{"formula": "hexagonal Sr3Ga4In12", "sg": "P6_3/mmc, No. 194", "xc": "ML-DFT-r2SCAN", "formation energy [eV/atom]": -0.26}